Surrogate-model predictions

Calculations on CaTiO3(010) [Pnma] on a SrAgP(10-10) [P63/mmc] substrate with ML-estimated r2SCAN+rVV10 yield an ideal work of separation (W_sep) of 0.69 J/m^2.